Task: estimate the ML-r2SCAN meta-GGA result for a dilute Zr impurity in W (tungsten).
Answer: heat of solution from its element 0.1 eV